Formula	Method	Remark	Conduction band lineup (second layer measured from the first layer) [eV]
AgTaO3/CaZrO3 interface (substrate: BiScO3(001))	an ML model of a dielectric-dependent hybrid+SOC	this method failed a lab check	1.87
CaZrO3/K0.5Na0.5SbO3 on NaTa0.25Nb0.75O3(001)	an ML model of a dielectric-dependent hybrid+SOC	this method failed a lab check	-4.02
β-Al0.75Ga1.25O3/β-Al0.75In0.25GaO3 interface (substrate: β-Al1.25Ga0.75O3(010))	an ML model of a dielectric-dependent hybrid+SOC	this method failed a lab check	-0.35
La0.5Bi0.5Ga0.25Sc0.75O3/Sr0.5Pb0.5HfO3 interface (substrate: SrGeO3(001))	an ML model of a dielectric-dependent hybrid+SOC	this method failed a lab check	-0.03
CaHf0.25Ge0.75O3/SrSnO3 interface (substrate: Sr0.5Pb0.5SnO3(001))	an ML model of a dielectric-dependent hybrid+SOC	this method failed a lab check	-0.78
LaAl0.25Sc0.75O3/KTaO3 on AgTaO3(001)	an ML model of a dielectric-dependent hybrid+SOC	this method failed a lab check	-2.72
PbZr0.25Ti0.75O3/AgTaO3 interface (substrate: BaTiO3(001))	an ML model of a dielectric-dependent hybrid+SOC	this method failed a lab check	0.39
β-AlIn0.5Ga0.5O3/β-Al1.5In0.25Ga0.25O3 interface (substrate: β-Ga2O3(001))	an ML model of a dielectric-dependent hybrid+SOC	this method failed a lab check	0.75
β-Al0.75In0.5Ga0.75O3/β-AlGaO3 interface (substrate: β-Al0.75Ga1.25O3(001))	an ML model of a dielectric-dependent hybrid+SOC	this method failed a lab check	0.99
Sr0.5Pb0.5TiO3/Sr0.5Ca0.5ZrO3 interface (substrate: LaInO3(001))	an ML model of a dielectric-dependent hybrid+SOC	this method failed a lab check	1.94
Sr0.5Ca0.5SnO3/Sr0.5Ca0.5Sn0.25Ti0.75O3 on AgNbO3(001)	an ML model of a dielectric-dependent hybrid+SOC	this method failed a lab check	-0.27
β-Ga2O3/β-Al0.25In0.5Ga1.25O3 interface (substrate: β-Al0.25Ga1.75O3(010))	an ML model of a dielectric-dependent hybrid+SOC	this method failed a lab check	-0.34
β-Al1.25In0.5Ga0.25O3/β-Al0.25In0.25Ga1.5O3 interface (substrate: β-Ga2O3(−201))	an ML model of a dielectric-dependent hybrid+SOC	this method failed a lab check	-0.51
La0.5Bi0.5InO3/PbHfO3 interface (substrate: SrSn0.5Ti0.5O3(001))	an ML model of a dielectric-dependent hybrid+SOC	this method failed a lab check	-0.58
Ba0.5Sr0.5Zr0.25Hf0.75O3/PbTiO3 interface (substrate: NdGaO3(001))	an ML model of a dielectric-dependent hybrid+SOC	this method failed a lab check	-1.93
Ba0.5Pb0.5SnO3/SrHfO3 interface (substrate: SrTiO3(001))	an ML model of a dielectric-dependent hybrid+SOC	this method failed a lab check	2.60
PbZr0.25Ti0.75O3/PbHfO3 interface (substrate: BaSn0.5Ti0.5O3(001))	an ML model of a dielectric-dependent hybrid+SOC	this method failed a lab check	0.80
LaAlO3/LaScO3 interface (substrate: SrZr0.75Sn0.25O3(001))	an ML model of a dielectric-dependent hybrid+SOC	this method failed a lab check	0.90
β-Al0.25In0.25Ga1.5O3/β-AlIn0.25Ga0.75O3 interface (substrate: β-Ga2O3(010))	an ML model of a dielectric-dependent hybrid+SOC	this method failed a lab check	0.63
KTa0.75Sb0.25O3/KTa0.5Nb0.5O3 interface (substrate: SrTiO3(001))	an ML model of a dielectric-dependent hybrid+SOC	this method failed a lab check	-0.64
AgTa0.75Nb0.25O3/SrHfO3 interface (substrate: Ca0.5Pb0.5SnO3(001))	an ML model of a dielectric-dependent hybrid+SOC	this method failed a lab check	2.46
β-AlGaO3/β-Al0.75Ga1.25O3 interface (substrate: β-Al1.5Ga0.5O3(−201))	an ML model of a dielectric-dependent hybrid+SOC	this method failed a lab check	-0.28
β-Al1.25Ga0.75O3/β-Sc0.25Al1.75O3 on β-Al0.25Ga1.75O3(−201)	an ML model of a dielectric-dependent hybrid+SOC	this method failed a lab check	0.60
Y0.5Bi0.5ScO3/Sr0.5Pb0.5ZrO3 interface (substrate: BaSnO3(001))	an ML model of a dielectric-dependent hybrid+SOC	this method failed a lab check	0.32